Estimates for ideal, clean interfaces

## orthorhombic CaTi₂O₄(001)/fcc Pb(111)
ML-estimated r2SCAN+rVV10 results
work of separation: 1.06 J m-2